ML-DFT (r2SCAN) predicts that Ca3HfTi2O9 [P-3m1] has a ΣI_IR of 26038 km/mol.